* Cmcm YGe(010) on P-3m1 HfSe2(0001): ML-r2SCAN+rVV10 with HSE06 band edges (remark: this method failed a lab check) electron barrier 0.22 eV
* rhombohedral As(0001)/orthorhombic MgNb2O6(100): ML-r2SCAN+rVV10 with HSE06 band edges (remark: this method failed a lab check) electron barrier 2.99 eV
* cubic Co(100)/orthorhombic CaSnO3(010), fit 3: ML-r2SCAN+rVV10 with HSE06 band edges (remark: this method failed a lab check) electron barrier 1.23 eV
* cubic Na(110)/trigonal SrMg2Bi2(0001): ML-r2SCAN+rVV10 with HSE06 band edges (remark: this method failed a lab check) electron barrier 0.23 eV
* orthorhombic Ni2Ge(001)/cubic CaO(100): ML-r2SCAN+rVV10 with HSE06 band edges (remark: this method failed a lab check) electron barrier 2.20 eV
* cubic Pt(111)/rhombohedral TlBiTe2(0001): ML-r2SCAN+rVV10 with HSE06 band edges (remark: this method failed a lab check) electron barrier -0.30 eV
* orthorhombic NiSi(011)/tetragonal AgInSe2(110): ML-r2SCAN+rVV10 with HSE06 band edges (remark: this method failed a lab check) electron barrier -0.18 eV
* I41/amd Mo2N(001) on C2/m Al2O3(100): ML-r2SCAN+rVV10 with HSE06 band edges (remark: this method failed a lab check) electron barrier 1.68 eV